1. Cu3Co on a-HfO2: ML-r²SCAN (remark: a learned potential made the glass) unrelaxed Wad 1.37 J/m²
2. crystalline W3YN4 on a-HfO2, with 7 interfacial O atoms per nm²: ML-r²SCAN (remark: a learned potential made the glass) unrelaxed Wad 3.92 J/m²
3. Hf3Os on amorphous SiO2: ML-r²SCAN (remark: a learned potential made the glass) unrelaxed Wad 2.94 J/m²
4. AlSn on amorphous HfO2: ML-r²SCAN (remark: a learned potential made the glass) unrelaxed Wad 1.55 J/m²
5. Mo3Pt on a-HfSiO4, with 2 interfacial O atoms per nm²: ML-r²SCAN (remark: a learned potential made the glass) unrelaxed Wad 1.64 J/m²
6. Nb3Ni on a-HfO2, with 2 interfacial O atoms per nm²: ML-r²SCAN (remark: a learned potential made the glass) unrelaxed Wad 3.22 J/m²
7. crystalline Re on amorphous HfO2 with 4.5 O/nm² between them: ML-r²SCAN (remark: a learned potential made the glass) unrelaxed Wad 2.01 J/m²
8. ScCd on amorphous Al2O3: ML-r²SCAN (remark: a learned potential made the glass) unrelaxed Wad 2.61 J/m²
9. Hf3Ag on a-ZrO2: ML-r²SCAN (remark: a learned potential made the glass) unrelaxed Wad 3.79 J/m²
10. largely disordered Zr3Ni on a-Al2O3: ML-r²SCAN (remark: a learned potential made the glass) unrelaxed Wad 3.95 J/m²
11. crystalline Mo3TiN4 on amorphous Al2O3: ML-r²SCAN (remark: a learned potential made the glass) unrelaxed Wad 1.44 J/m²
12. crystalline TiC on a-HfSiO4, with 7 interfacial O atoms per nm²: ML-r²SCAN (remark: a learned potential made the glass) unrelaxed Wad 2.16 J/m²
13. BaY on a-Al2O3: ML-r²SCAN (remark: a learned potential made the glass) unrelaxed Wad 2.60 J/m²
14. Os3Y on amorphous HfO2: ML-r²SCAN (remark: a learned potential made the glass) unrelaxed Wad 3.14 J/m²
15. NiPb on a-HfO2: ML-r²SCAN (remark: a learned potential made the glass) unrelaxed Wad 0.20 J/m²
16. BeRh on amorphous ZrO2: ML-r²SCAN (remark: a learned potential made the glass) unrelaxed Wad 2.74 J/m²